Estimates, from a fitted model

For each compound: ML-estimated static dielectric constant; ML-estimated volume per atom [Å³]
Ba2BNb0.6Ta0.4La0.036O6.054 = 21.2, 14.52
Gd2Cu2O5 = 13.7, 13.10
KH3C3SN2O3 = 4.95, 12.39
BaTi(GeS3)3 = 13.5, 24.0
Zr3SnS8 = 21.6, 22.6
cubic CoNi0.75Mg0.25O2 (Fm-3m) = 13.4, 9.54
Ca0.7O3Sr0.3Ti = 322, 11.46
KSb3I10 = 16.2, 41.9
Ag2B2S5 = 7.8, 18.99
TlNdNb2O7 = 53, 14.14
Cu2AlO2N = 9.6, 11.60
YTa2PO5 = 30.8, 13.45
TbGaO3 = 16.4, 11.34
R3m Hf3Ti2(PbO3)5 = 208, 13.55
LaTlW2O8 = 16.4, 14.50
Ba2HoTa0.7Nb0.3Ce0.018O6.04 = 35.5, 15.07
Ta2FeAg3O8 = 29.8, 12.45
P4mm PbSn0.1Ti0.9O3 = 150, 12.93
PrH5O8Se2 = 8.5, 11.84
BaTiTa2O8 = 107, 13.72
KZnCl3 = 7.1, 26.3
ZrMgP2O8 = 8.7, 12.06
LiCa0.58Zn0.42PO4 = 8.8, 11.11
strontium bromate = 6.9, 16.37
monoclinic Rb3CoO3 (C2/m) = 8.1, 21.4
monoclinic SrTa2ZrO8 (P2/c) = 24.2, 12.80
TbFeSe3 = 20.5, 21.7
calcium dioxide = 9.7, 12.15
Fe5Ga4Sc6Se20 = 14.6, 22.9
Li4Ti2In9Bi3O24 = 39.3, 12.36
Pr2MnMgO6 = 20.5, 11.58